Machine-learning estimates, not calculations

WSe2 [P63/mmc, No. 194], Sb diffusing interstitially, bulk 2H, q=+1; ML-r²SCAN; migration barrier 1.19 eV
SiC [F-43m, No. 216], vacancy-mediated Zr diffusion on the Si sublattice, 3C, q=0; ML-predicted r²SCAN; migration barrier 4.71 eV